These calculated values have been blurred a little, so none is exact

When substitutional Zn on the Ga sublattice beside substitutional Si on the Ga sublattice in zinc-blende GaAs is calculated with approximate HSE06, the binding energy (positive if they attract) (between neutral defects) is 1.62 eV. When a nearest-neighbor pair of a Te vacancy and Cl on the Te site in zinc-blende CdTe [F-43m] is calculated with approximate HSE06 (remark: the host may rearrange around Cl_Te–v_Te(+1)), the binding energy with pair and constituents neutral is 0.57 eV. When a nearest-neighbor pair of substitutional La on the Zr sublattice and La on the Zr site in zircon, ZrSiO4 is calculated with approximate HSE06, the binding energy for E_F pinned at mid-gap is 0.12 eV. When the Ag-on-Zn substitution as a nearest neighbour of one Na atom in place of a host Zn atom in zinc-blende ZnS [F-43m] is calculated with approximate HSE06, the energy lowering upon pairing, Ag_Zn(0) + Na_Zn(-1) → Ag_Zn–Na_Zn(-1) is 0.45 eV. We ran approximate HSE06 on F on O's site next to F on O's site in hafnon, HfSiO4 (remark: some electrons of F_O–F_O(-4) may be the host's own; the host may rearrange around F_O(-1)) and found that its binding energy (positive if they attract) (F_O(-1) + F_O(-1) + 2 e⁻ → F_O–F_O(-4)) is -0.05 eV. When S occupying one Si site adjacent to an extra C atom between lattice sites in silicon is calculated with approximate HSE06 (remark: S_Si–C_i can rearrange into a lower defect), the fixed-charge binding energy (q = +1) is 2.4 eV. When the C monovacancy in the first coordination shell of S on the C sublattice in C [Fd-3m] is calculated with approximate HSE06, the binding energy of the neutral pair is 11.29 eV. We ran approximate HSE06 on a Si_Y substitution beside Ge replacing an Y atom in cubic Y2O3 [Ia-3] (remark: some electrons of Ge_Y(-3) may be the host's own; some electrons of Si_Y(-2) may be the host's own) and found that its binding energy with the Fermi level at the conduction band's bottom is -0.29 eV. We ran approximate HSE06 on Li on Zn's site next to a vacancy of Ga in InGaZnO4 [P2/m] (an ordered alloy) (remark: Li_Zn–v_Ga(0) can rearrange into a lower defect; Li_Zn–v_Ga can rearrange into a lower defect; the host may rearrange around v_Ga(0); v_Ga can rearrange into a lower defect) and found that its binding energy in the neutral charge state is 1.08 eV. We ran approximate HSE06 on Mg on the Hf sublattice adjacent to the N_O substitutional defect in o-HfO2 [Pca21] and found that its binding energy (positive if they attract) (Mg_Hf(-2) + N_O(-1) → Mg_Hf–N_O(-3)) is -0.66 eV. When a single N atom replacing O with a vacant O site as its nearest neighbour in rhombohedral perovskite LaAlO3 is calculated with approximate HSE06, the binding energy (attraction positive) for N_O(+1) + v_O(+2) → N_O–v_O(+3) is 0.51 eV. When the C_Si-Cu_i pair in α-quartz SiO2 [P3221] is calculated with approximate HSE06 (remark: C_Si–Cu_i can rearrange into a lower defect), the pair binding energy (C_Si(0) + Cu_i(+1) → C_Si–Cu_i(+1)) is 0.14 eV. We ran approximate HSE06 on a nearest-neighbor pair of N on the O site and Hf replacing an Al atom in alpha-Al2O3 [R-3c] and found that its binding energy (positive if they attract) (Hf_Al(-1) + N_O(-1) → Hf_Al–N_O(-2)) is -0.38 eV. We ran approximate HSE06 on the Cl_C-V_Si complex in 4H-SiC (remark: v_Si can rearrange into a lower defect) and found that its binding energy (attraction positive) for Cl_C(+2) + v_Si(-1) → Cl_C–v_Si(+1) is 5.73 eV. We ran approximate HSE06 on a complex of fluorine on the oxygen site and sodium substituting for strontium in tetragonal SrTiO3 (remark: sensitive to the host's soft mode; the perfect host can distort, which the reference lacks) and found that its association energy for F_O(+1) + Na_Sr(-1) → F_O–Na_Sr(0) is -0.07 eV. When Si at a La site beside substitutional N on the O sublattice in hexagonal La2O3 is calculated with approximate HSE06 (remark: the host may rearrange around N_O(+2)), the defect-pair binding energy for N_O(+2) + Si_La(+1) → N_O–Si_La(+3) is 0.6 eV. We ran approximate HSE06 on Li in place of one Mg atom paired with a Na atom occupying a Mg site in rock-salt MgO and found that its binding energy (attraction positive) for Li_Mg(-1) + Na_Mg(-1) → Li_Mg–Na_Mg(-2) is -0.42 eV. We ran approximate HSE06 on a nearest-neighbor pair of an oxygen interstitial and a H_i interstitial in bixbyite In2O3 and found that its charge-conserving binding energy for H_i(+1) + O_i(+1) → H_i–O_i(+2) is -0.14 eV. When an aluminum atom occupying a boron site next to magnesium substituting for boron in h-BN [P63/mmc] is calculated with approximate HSE06 (remark: Al_B–Mg_B(-1) is lower with its parts further apart), the energy gain upon Al_B(0) + Mg_B(-1) → Al_B–Mg_B(-1) is 1.04 eV. We ran approximate HSE06 on Cl on the O sublattice paired with substitutional Ta on the Zr site at nearest-neighbour distance in monoclinic ZrO2 (remark: the host may rearrange around Cl_O(+3)) and found that its energy lowering upon pairing, Cl_O(+3) + Ta_Zr(+1) → Cl_O–Ta_Zr(+4) is -1.02 eV. When C on the O sublattice directly beside one Zr atom in place of a host Ga atom in monoclinic Ga2O3 is calculated with approximate HSE06, the complex binding energy for total charge +1 is -0.27 eV. We ran approximate HSE06 on the N_Se-O_Se pair in bulk 2H-WSe2 and found that its energy released by the reaction N_Se(-1) + O_Se(0) → N_Se–O_Se(-1) is 0.31 eV. When a nearest-neighbor pair of S substituting for As and S replacing an As atom in In0.5Ga0.5As, with In and Ga in alternate (001) planes (the real alloy is mostly random) is calculated with approximate HSE06, the binding energy (positive if they attract) (Fermi level at the conduction band's bottom) is -0.22 eV. We ran approximate HSE06 on the nearest-neighbour configuration of substitutional Mn on the Ga site and B substituting for Ga in wurtzite GaN and found that its binding energy (positive if they attract) (B_Ga(0) + Mn_Ga(+1) → B_Ga–Mn_Ga(+1)) is 0.45 eV.